CsKNpO4 [No. 12] | ML-DD-RSH-CAM with spin-orbit coupling | predicted Eg: 5.10 eV
TaMn [No. 227], Ta vacancy (V_{Ta}) diffusion, path: the easiest | ML-r2SCAN on a learned potential's paths | barrier height for migration: 1.21 eV
Y7As3Se6 [C2/m] | ML-DFT (r2SCAN) | optical dielectric constant calculated with r2SCAN: 8.4
La(111) on BaF2(110) (fluorite structure) | ML-r2SCAN+rVV10 with HSE06 band edges | n-type SBH: 1.80 eV